# Learned estimates of DFT results for real and hypothetical materials (not simulated directly)

amorphous Ti44Nb35La21 oxide
functional: ML-r²SCAN with HSE06's shift
remark: a learned potential made the glass; this method failed a lab check
predicted Tauc-plot optical bandgap: 4.23 eV

amorphous indium hafnium zinc oxide (Hf/(In+Hf+Zn) = 0.26, Zn/(In+Hf+Zn) = 0.23)
functional: ML-r²SCAN+rVV10
remark: a learned potential made the glass
mass density ρ<sub>m</sub>: 7.40 g/cc

Pd(111) on CaTiO3(001) (orthorhombic perovskite structure)
functional: ML-r²SCAN+rVV10 with HSE06 band edges
n-SBH: 0.75 eV

HfSiS–monolayer zirconium nitride chloride interface
functional: ML-r²SCAN+rVV10
work of separation without relaxation: 0.24 J/m2

Sr6CaZr(BO3)6 [R-3], Al on Zr's site
functional: ML-DD-RSH-CAM
remark: further charges may be stable
transition level ε(0/1-) measured from the VBM: 2.21 eV

rhombohedral YMgScZrO<sub>6</sub> [R3]
functional: ML-r2SCAN meta-GGA
direction-averaged phonon thermal conductivity of the isotopically pure crystal at 300 K from the Boltzmann transport equation with r2SCAN: 7.2 W/(m K)

NbFeRuZn [F-43m]
functional: ML-r2SCAN meta-GGA
remark: without LO-TO splitting
highest phonon wavenumber at q = 0 (without LO–TO splitting): 253 cm^-1

trigonal SrSm<sub>2</sub>ThV<sub>4</sub>S<sub>13</sub> [P3m1], T/K = 300
functional: ML-r2SCAN meta-GGA
phonon thermal conductivity of the isotopically pure crystal: 1.42 W/(m K)

tetragonal YBi<sub>2</sub>O<sub>4</sub>H [P4/mmm]
functional: ML-HSE06 hybrid DFT
high-frequency dielectric constant: 5.60

hexagonal RbCdBr<sub>3</sub> (rubidium cadmium bromide) [P6<sub>3</sub>/mmc], point defect Cd<sub>i</sub>
functional: ML-HSE06 hybrid DFT
remark: further charges may be stable
transition level ε(1+/0) measured from the VBM: 2.63 eV

(001) orthorhombic KSr<sub>2</sub>TaO<sub>5</sub> surface [Immm], from the bulk band edges
functional: ML-HSE06 hybrid DFT
valence band maximum below the vacuum level: 4.12 eV

amorphous Ge24Sb22Se54
functional: ML-r²SCAN+rVV10
remark: a learned potential made the glass
mass density ρ<sub>m</sub>: 4.94 g/cc

tetragonal Mg<sub>4</sub>MnTe<sub>4</sub>Se [I-4]
functional: ML-r²SCAN+rVV10
remark: without LO-TO splitting
highest phonon wavenumber at q = 0 (without LO–TO splitting): 276 cm^-1

orthorhombic ordered Ca<sub>0.5</sub>Sr<sub>0.5</sub>HN [P2<sub>1</sub>2<sub>1</sub>2<sub>1</sub>]
functional: ML-r²SCAN+rVV10
predicted band gap: 2.73 eV

monoclinic HgIn<sub>2</sub>GeBr<sub>4</sub> [C2/m]
functional: ML-r²SCAN+rVV10
formation energy per atom: -0.57 eV atom⁻¹

(041) orthorhombic RaAg<sub>4</sub>Te<sub>2</sub> surface [Cmmm]
functional: ML-DFT (PBEsol)
work function: 3.85 eV

a-Ag-Te-Hf (31 at.% Te and 22 at.% Hf, balance Ag)
functional: ML-r²SCAN+rVV10
remark: a learned potential made the glass
mass density ρ<sub>m</sub>: 9.38 g/cc

(100) cubic VMnRuZn surface [F-43m]
functional: ML-RPBE
RPBE-calculated carbon adsorption energy ΔE_C*: 1.37 eV

SrHg(100)/Ba<sub>2</sub>OTe(001) interface
functional: ML-r²SCAN+rVV10
remark: this method failed a lab check
ideal work of separation: 0.52 J/m2

P21/c Mg3P2O8(011) on Fd-3m Si(111), fit 4
functional: ML-r²SCAN+rVV10
remark: this method failed a lab check
ideal work of separation: 0.91 J/m2

(10-11) hexagonal TbIrIn surface [P-62m]
functional: ML-r2SCAN meta-GGA
surface formation energy: 1.33 J/m2

monoclinic TaPbMo<sub>2</sub>O<sub>7</sub> [C2], T/K = 300
functional: ML-r²SCAN+U
phonon thermal conductivity of the isotopically pure crystal: 2.24 W/(m K)

rhombohedral Zn<sub>18</sub>Ga<sub>5</sub>Cu<sub>12</sub>Ni<sub>4</sub>Ir<sub>6</sub> [R-3m]
functional: ML-r2SCAN meta-GGA
plasma energy ħω_p: 4.48 eV

LaZr deposited on a-Al<sub>2</sub>O<sub>3</sub>, interfacial oxygen 7 nm⁻²
functional: ML-r2SCAN meta-GGA
remark: a learned potential made the glass
ideal work of separation with unrelaxed surfaces: 2.64 J/m2

cubic Sc<sub>6</sub>N<sub>7</sub>Al<sub>16</sub> [Fm-3m], interstitial aluminum (Al<sub>i</sub>) diffusion, path: the easiest
functional: ML-r²SCAN on a learned potential's paths
migration energy barrier: 1.36 eV

monoclinic Ag<sub>2</sub>Au<sub>8</sub>Ga [C2/m]
functional: ML-r2SCAN meta-GGA
B<sub>0</sub>: 134 GPa

Pt [Fm-3m], dilute Ru solute
functional: ML-r2SCAN meta-GGA
heat of solution ΔH<sub>sol</sub> from the pure element: -0.08 eV

Ag on GaN(10-10)
functional: ML-r²SCAN with HSE06 band edges
remark: this method failed a lab check
n-SBH: 1.36 eV

orthorhombic Ba<sub>4</sub>SrCa<sub>7</sub>Sn<sub>7</sub>PbO<sub>28</sub> [Cmc2<sub>1</sub>], temperature: 300
functional: ML-r2SCAN meta-GGA
direction-averaged phonon thermal conductivity of the isotopically pure crystal at 300 K from the Boltzmann transport equation with r2SCAN: 2.73 W/(m K)

monoclinic ordered Ti<sub>0.9</sub>Hf<sub>0.1</sub>O<sub>2</sub> [C2/m]
functional: ML-r2SCAN meta-GGA
high-frequency dielectric constant: 6.49

lanthanum yttrium oxide (100)/rhombohedral alumina(01-12) interface
functional: ML-r²SCAN+rVV10
remark: this method failed a lab check
ideal work of separation: 1.97 J/m2

amorphous Ca61Mg39 oxide
functional: ML-r2SCAN meta-GGA
remark: a learned potential made the glass
static k value: 12.7